Estimates from a network trained on simulations for possibly hypothetical materials (not first-principles results):

ML-DFT-r2SCAN run on Zn12MnMg6 (space group R-3) finished: minimum plasma frequency = 4.25 eV
ML-DFT-r2SCAN run on Zn15Os2Y2 (space group R-3m) finished: minimum plasma frequency = 2.58 eV